Learned estimates of DFT results for known or invented materials

formula	theory	shortest nearest-neighbour distance across the interface [angstrom]
AlGaN$_2$(100) [Pmc2$_1$] [wurtzite (11-20)] on SrO$_2$(001) [I4/mmm]	ML-r2SCAN+rVV10	1.87
P63/mmc MoTe2(0001) on Pbcn W2C(101), fit 2	ML-r2SCAN+rVV10	2.69
Fm-3m MgO(100) on Fd-3m LiGa(111)	ML-r2SCAN+rVV10	1.89
Si$_3$N$_4$(10$\bar{1}$0) [P31c] on Ca$_3$GeO(121) [Imma]	ML-r2SCAN+rVV10	2.05
Ti$_2$GaN(0001) [P6$_3$/mmc] on SrZrO$_3$(100) [Pm$\bar{3}$m], fit 3	ML-r2SCAN+rVV10	2.06
Al(110) [Fm$\bar{3}$m] on MnTe(0001) [P6$_3$/mmc]	ML-r2SCAN+rVV10	2.66
TaP(001) [I4$_1$md] on NdGa$_2$(10$\bar{1}$1) [P6/mmm]	ML-r2SCAN+rVV10	2.60
Ti$_3$Al(10$\bar{1}$0) [P6$_3$/mmc] on KNiF$_3$(110) [Pm$\bar{3}$m]	ML-r2SCAN+rVV10	1.92
MnGa(001) [P4/mmm] on SiO$_2$(01$\bar{1}$1) [P3$_2$21]	ML-r2SCAN+rVV10	1.94
Cmc21 Bi2SiO5(100) on P-31m CaSb2O6(11-20)	ML-r2SCAN+rVV10	1.98
MoTe$_2$(001) [P2$_1$/m] on SrAl$_4$O$_7$(100) [C2/c]	ML-r2SCAN+rVV10	3.06
Ir$_2$P(111) [Fm$\bar{3}$m] on RuAl(110) [Pm$\bar{3}$m], fit 2	ML-r2SCAN+rVV10	2.42
P63/mmc Mg(10-10) on P42/mnm SnO2(100)	ML-r2SCAN+rVV10	1.88
Li(111) [Im$\bar{3}$m] on Ti$_3$InN(100) [Pm$\bar{3}$m]	ML-r2SCAN+rVV10	2.04
C2/c BiO2(111) on Fm-3m Cu(110), fit 4	ML-r2SCAN+rVV10	1.81
Fd-3m Ca2Ta2O7(100) on Fm-3m PbTe(110)	ML-r2SCAN+rVV10	2.27
Bi$_2$O$_2$Se(101) [I4/mmm] on MgO(100) [Fm$\bar{3}$m]	ML-r2SCAN+rVV10	2.20
Cu(110) [Fm$\bar{3}$m] on NaScO$_2$(0001) [R$\bar{3}$m]	ML-r2SCAN+rVV10	2.77
Pn-3m SiC2N4(100) on Fm-3m ErAs(100)	ML-r2SCAN+rVV10	2.20
Zr(0001) [P6$_3$/mmc] on MoTe$_2$(0001) [P6$_3$/mmc]	ML-r2SCAN+rVV10	2.87
TiSi(210) [Pnma] on LaPb$_3$(100) [Pm$\bar{3}$m]	ML-r2SCAN+rVV10	2.79
CsH(100) [Fm$\bar{3}$m] on GeAsSe(001) [Pnna]	ML-r2SCAN+rVV10	3.56
RuO$_2$(100) [P4$_2$/mnm] on Li$_2$CN$_2$(101) [I4/mmm]	ML-r2SCAN+rVV10	1.86
TiAl$_3$(101) [I4/mmm] on BAs(110) [F$\bar{4}$3m]	ML-r2SCAN+rVV10	2.15
Na$_3$P(10$\bar{1}$1) [P6$_3$/mmc] on Sr$_2$TiO$_4$(001) [I4/mmm]	ML-r2SCAN+rVV10	2.23
Sb(0001) [R$\bar{3}$m] on IrO$_2$(100) [P4$_2$/mnm]	ML-r2SCAN+rVV10	2.08
P63/mmc InSe(0001) on P63/mmc WS2(0001)	ML-r2SCAN+rVV10	3.49
I41/amd Sn(100) on I41/amd Mo2N(100)	ML-r2SCAN+rVV10	2.72
tetragonal Cu2ZnGeS4(110) on orthorhombic LiC(011)	ML-r2SCAN+rVV10	1.90
Ir(100) [Fm$\bar{3}$m] on Bi$_2$TeO$_6$(010) [Cmce]	ML-r2SCAN+rVV10	2.02
Sr$_3$SiO(100) [Pnma] on NaInSe$_2$(10$\bar{1}$4) [R$\bar{3}$m]	ML-r2SCAN+rVV10	2.63
Cmcm DyCl3(010) on Cm AlGa3N4(010) [wurtzite (11-20)]	ML-r2SCAN+rVV10	2.83